amorphous Sb34S46Se20 by an ML model of a learned potential -> specific mass 4.33 g/cm3
amorphous silicon-arsenic-tellurium-selenium (12 at.% Si, 36 at.% As, 42 at.% Te and 10 at.% Se) by an ML model of a learned potential -> specific mass 4.70 g/cm3
amorphous Si₂₄.₁Al₁₂.₄O₅₇.₂N₆.₄ by an ML model of a learned potential -> specific mass 2.48 g/cm3
amorphous Sc-doped SiO₂ (12 cation % Sc) by an ML model of a learned potential -> specific mass 2.29 g/cm3
amorphous Si60La28Zr12 oxide by an ML model of a learned potential -> specific mass 3.83 g/cm3
amorphous Ta-Al-Ti-O (cation ratio Ta:Al:Ti = 46:28:26) by an ML model of a learned potential -> specific mass 5.36 g/cm3
amorphous germanium-arsenic-antimony-tellurium-selenium (9 at.% Ge, 10 at.% As, 11 at.% Sb, 61 at.% Te and 9 at.% Se) by an ML model of a learned potential -> specific mass 5.48 g/cm3
amorphous gallium-arsenic-selenium-sulfur (7 at.% Ga, 19 at.% As, 12 at.% Se and 62 at.% S) by an ML model of a learned potential -> specific mass 2.95 g/cm3
amorphous Ge23Si77 by an ML model of a learned potential -> specific mass 4.06 g/cm3
amorphous gallium-silicon-sulfur (8 at.% Ga, 12 at.% Si and 80 at.% S) by an ML model of a learned potential -> specific mass 2.01 g/cm3
amorphous Ge-Al-Mg-O (cation ratio Ge:Al:Mg = 71:15:14) by an ML model of a learned potential -> specific mass 3.34 g/cm3
amorphous germanium-arsenic-sulfur (27 at.% Ge, 26 at.% As and 47 at.% S) by an ML model of a learned potential -> specific mass 3.35 g/cm3
amorphous Si₁₇.₇Y₁₁.₄Al₈.₂Ti₂O₄₅N₁₅.₈ by an ML model of a learned potential -> specific mass 3.58 g/cm3
amorphous gallium-tellurium (53 at.% Ga and 47 at.% Te) by an ML model of a learned potential -> specific mass 5.03 g/cm3
amorphous Al55La23Si22 oxide by an ML model of a learned potential -> specific mass 3.71 g/cm3
amorphous Y₂₉.₁Si₉.₇Al₃.₄O₃₇.₆N₂₀.₃ by an ML model of a learned potential -> specific mass 4.60 g/cm3